Output of a DFT surrogate (not calculations).

We ran ML-r²SCAN+rVV10 on monoclinic La5C4H in C2/m and found that its compression modulus is 57 GPa.